ML estimates for real and hypothetical materials (not first-principles results):

When KScTlCuBiF11 [P3] is calculated with ML-r2SCAN, the bulk modulus is 46.7 GPa.
We ran ML-r2SCAN+rVV10 on monolayer MoSSe (S side down) on Ir(111) and found that its unrelaxed work of separation W_sep is 1.41 J m⁻².
When zinc tin trioxide (ZnSnO3) [R-3] is calculated with ML-HSE06, the high-frequency dielectric constant is 3.94.
When a film of Fe (110) on RuO2 (100) is calculated with ML-r2SCAN+rVV10 (remark: this method failed a lab check), the interfacial cleavage energy is 3.67 J m⁻².
We ran ML-r2SCAN on the aluminum–tantalum anti-site defect pair in Sr4AlTaO8 [Cmmm] (charge: 0) and found that its formation energy of a close antisite pair is 0.66 eV.
When S_i in CaB2S4 [Cccm] is calculated with ML-r2SCAN with HSE06 band edges (remark: further charges may be stable), the (0/-) level relative to the valence band maximum is 2.57 eV.
When AlCr2S4 [Imm2] is calculated with ML-HSE06, the predicted band gap is 0.51 eV.
We ran ML-HSE06 + SOC on the Al0.9375Ga0.0625As0.5625P0.4375–AlxGa1−xAs (x = 0.5625) heterointerface, strained to In0.25Al0.75As (001) (remark: this method failed a lab check) and found that its Ec(Al0.5625Ga0.4375As) - Ec(Al0.9375Ga0.0625As0.5625P0.4375) is 0.39 eV.
We ran an ML model of a dielectric-dependent hybrid + SOC on the β-(AlxGa1−x)2O3 (x = 0.375)–β-AlInxGa1−xO3 (x = 0.5) heterointerface, strained to β-AlIn0.5Ga0.5O3 (001) (remark: this method failed a lab check) and found that its Ev(β-Al0.75Ga1.25O3) - Ev(β-AlIn0.5Ga0.5O3) is 0.00 eV.
We ran ML-r2SCAN on FeP4 [C2221] (temperature: 300) and found that its isotropic average of the lattice thermal conductivity tensor at 300 K without isotopic disorder (phonon Boltzmann equation, r2SCAN meta-GGA) is 37 W/m-K.
When Pnma YScO3(100) on Ama2 Sr2SnS4(010) is calculated with ML-r2SCAN+rVV10 (remark: this method failed a lab check), the work of separation (WoS) is 0.87 J m⁻².
We ran ML-r2SCAN on Ba3SrGa3Al3O12Te(11-26) surface [R3] and found that its ionization energy is 4.15 eV.